Estimates, from a fitted model

Columns: ML-estimated fundamental gap [electronvolts]; ML-estimated thermal conductivity [W/(cm K)]; ML-estimated Debye temperature Θ_D [K]
Nb₀.₈Mn₀.₂O₀.₈₉Br (P2₁/c, no. 14): 1.1, 0.0284, 244
Cs1.94K0.06AgBiBr6: 2.1, 0.00348, 137
BaCoTeO (Cmcm, no. 63): 1.1, 0.0201, 212
La₂FeS₀.₁₅Te₀.₈₅O₈: 2.5, 0.0227, 404
Ru0.82Ir0.18O2: 0.49, 0.290, 520
KNb3(TeSe6)2: 1.1, 0.0099, 185
Ca2.4Mg0.6B2O6: 7.2, 0.0339, 579
SmRhSe₃: 0.72, 0.0165, 253
Ti₀.₉₁Fe₀.₀₉O₂ (P4₂/mnm, no. 136): 2.8, 0.0498, 721
Li₄Fe₂O₅: 2.2, 0.054, 593
K₃Bi₂Br₉: 2.6, 0.00331, 132
Tl₂PdS₅: 1.3, 0.0149, 168
Cs2CoH2C4N4O: 3.2, 0.0124, 203
GaN₀.₈₄As₀.₁₆: 2.2, 0.238, 548
Ga₀.₉In₀.₁Sb: 0.63, 0.100, 260
Hf₂ON₂: 2.9, 0.097, 403
Li₂Mg₀.₈Cd₀.₂Ge: 0.74, 0.0177, 409
Ce₃Fe₃Ag₇Ge₂S₁₅: 1.5, 0.0071, 235
KSmSe₂: 3.0, 0.0255, 230
La₂MgS₄: 2.9, 0.0151, 294
Tl₄Mg(GeSr₃)₂ (C2, no. 5): 0.30, 0.0055, 186
Pr₁.₉Ho₀.₁O₃: 4.2, 0.0229, 355
ZnCr₃CuSeF₇: 2.8, 0.0160, 336
Y2Te3: 1.1, 0.0169, 207
Cu₂ZnSn₀.₇₁Ge₀.₂₉Se₄: 1.1, 0.0285, 252
CsV₀.₉₄Ta₀.₀₆O₃: 3.0, 0.0135, 228
RbSiB₃O₇: 7.3, 0.0320, 545
Rb₂PtN₂: 1.2, 0.0238, 183
Ca2MgMoO6: 2.7, 0.0331, 565
CsBaI₃: 5.2, 0.0056, 113
La3Cu0.85Ag0.15GeSe7: 2.0, 0.0078, 233
Cs2Zn3S4: 4.0, 0.0109, 226